Calculated results with some random noise added

| compound | system | method | binding energy for EF = Ev + Eg/2 (> 0 is attractive) [eV] |
|---|---|---|---|
| baddeleyite-type HfO₂ | (N_O–La_Hf) defect complex | approximate HSE06 | -0.47 |